Estimated by a model fitted to DFT

formula, symmetry, case, theory, remark, result
HfO2, Pca21, Be on Hf's site next to interstitial O, ML-HSE06, -, "pairing energy (neutral defects, positive = bound) 1.97 eV"
h-BN, P63/mmc, B on N's site next to Mo on B's site, surrogate HSE06, -, "pairing energy (B(N) (q = -1) + Mo(B) (q = 0) -> (B(N)–Mo(B)) (q = -1), positive = bound) 3.5 eV"
β-Ga₂O₃, -, carbon in an interstitial position next to copper in an interstitial position, surrogate HSE06, -, "pairing energy (Cᵢ (q = +2) + Cuᵢ (q = +2) -> (Cᵢ–Cuᵢ) (q = +4), positive = bound) -1.12 eV"
3C-SiC, F4̄3m, germanium substituting for carbon next to lithium in an interstitial position, ML-estimated HSE06, -, "pairing energy (neutral defects, positive = bound) 0.3 eV"
theta-Al₂O₃, -, carbon in an interstitial position next to a native oxygen interstitial, ML-HSE06, -, "pairing energy (Fermi level in the middle of the gap, positive = bound) 2.68 eV"
cubic GaP, -, beryllium in an interstitial position next to fluorine in an interstitial position, estimated HSE06, -, "pairing energy (Fermi level at the valence band maximum, positive = bound) 0.53 eV"
cubic Y₂O₃, Ia3̄, phosphorus substituting for oxygen next to phosphorus substituting for yttrium, surrogate HSE06, shallow levels aren't counted, (3+/+) transition level above the valence band 2.17 eV
argutite (GeO₂), -, selenium substituting for oxygen next to titanium substituting for germanium, surrogate HSE06, -, "pairing energy (neutral defects, positive = bound) -0.11 eV"
wurtzite AlN, P63mc, Nb on Al's site next to S on N's site, surrogate HSE06, shallow levels aren't counted, (0/-) acceptor level above the valence band 4.87 eV
rhombohedral LaAlO3, R-3c, Zn on Al's site next to interstitial Be, surrogate HSE06, shallow levels aren't counted, (+/-) transition level above the valence band 4.88 eV
CuAu-I ordered GaInAs₂, -, "germanium substituting for indium next to lanthanum substituting for indium, chemically ordered alloy", surrogate HSE06, -, "pairing energy (Fermi level at the valence band maximum, positive = bound) 0.09 eV"
cubic diamond (C), -, substitutional oxygen next to cobalt in an interstitial position, ML-predicted HSE06, -, "pairing energy (neutral defects, positive = bound) 3.8 eV"
zinc-blende GaSb, F-43m, interstitial C next to interstitial H, ML-HSE06, shallow levels aren't counted, (+/-) transition level above the valence band 0.37 eV
ZrSiO₄, I4₁/amd, zinc substituting for zirconium next to a silicon monovacancy, ML-HSE06, shallow levels aren't counted, (+/0) donor level above the valence band 0.36 eV
baddeleyite (ZrO₂), -, phosphorus substituting for oxygen next to strontium substituting for zirconium, surrogate HSE06, shallow levels aren't counted, (+/0) donor level above the valence band 2.91 eV
bixbyite Sc₂O₃, -, carbon substituting for oxygen next to germanium substituting for scandium, ML-predicted HSE06, -, "pairing energy (C(O) (q = -2) + Ge(Sc) (q = -1) -> (C(O)–Ge(Sc)) (q = -3), positive = bound) 0.39 eV"
2H-WSe₂, -, cadmium substituting for tungsten next to tantalum substituting for tungsten, ML-HSE06, -, "pairing energy (Cd(W) (q = -1) + Ta(W) (q = -1) -> (Cd(W)–Ta(W)) (q = -2), positive = bound) -0.28 eV"
HfSiO₄, I4₁/amd, cadmium substituting for silicon next to tin substituting for hafnium, ML-predicted HSE06, shallow levels aren't counted, (0/-) acceptor level below the conduction band 5.96 eV
zinc-blende ZnSe, F4̄3m, "interstitial cobalt (Coᵢ) diffusion, neutral", ML-r²SCAN, -, migration barrier 0.26 eV
c-Si, -, substitutional oxygen next to substitutional palladium, estimated HSE06, -, "pairing energy (Fermi level at the valence band maximum, positive = bound) 1.27 eV"
zinc-blende InP, F4̄3m, "interstitial aluminum (Alᵢ) diffusion, +3 charge state", ML-predicted HSE06, -, migration barrier 1.51 eV
wurtzite GaN, P63mc, Fe on Ga's site next to Y on Ga's site, ML-HSE06, -, "pairing energy (Fe(Ga) (q = 0) + Y(Ga) (q = 0) + h⁺ -> (Fe(Ga)–Y(Ga)) (q = +1), positive = bound) 0.13 eV"
MgO, Fm3̄m, selenium substituting for oxygen next to beryllium in an interstitial position, ML-HSE06, shallow levels aren't counted, (3+/2+) triple donor level above the valence band 0.24 eV
rutile TiO₂, -, sodium substituting for titanium next to carbon in an interstitial position, ML-estimated HSE06, shallow levels aren't counted, (-/2-) double acceptor level above the valence band 2.49 eV
A-type La₂O₃, -, copper substituting for lanthanum next to gallium substituting for lanthanum, ML-estimated HSE06, shallow levels aren't counted, (+/0) donor level above the valence band 0.61 eV
alpha-SnO, P4/nmm, potassium substituting for tin next to strontium substituting for tin, ML-predicted HSE06, shallow levels aren't counted, (0/-) acceptor level above the valence band 0.22 eV
ceria (CeO2), Fm-3m, Ce on O's site next to Na on Ce's site, surrogate HSE06, -, "pairing energy (Fermi level in the middle of the gap, positive = bound) 3.9 eV"
rock-salt TiN, Fm3̄m, migration of the P(Ti)–V(Ti) pair, ML-r²SCAN, -, migration barrier 3.5 eV
HfZrO4, Pc, "In on Hf's site next to La on Zr's site, an ordered alloy", ML-HSE06, -, "pairing energy (Fermi level in the middle of the gap, positive = bound) -0.08 eV"
rutile SnO₂, P4₂/mnm, "migration of the Y(Sn)–V(Sn) pair, -5 charge state", surrogate HSE06, -, migration barrier 2.76 eV
ZnGaInO₄, P2/m, "calcium substituting for zinc next to fluorine in an interstitial position, chemically ordered alloy", ML-estimated HSE06, shallow levels aren't counted, (+/0) donor level above the valence band 0.38 eV
beta-Si₃N₄, -, sulfur substituting for nitrogen next to manganese in an interstitial position, ML-estimated HSE06, shallow levels aren't counted, (3+/2+) triple donor level above the valence band 0.85 eV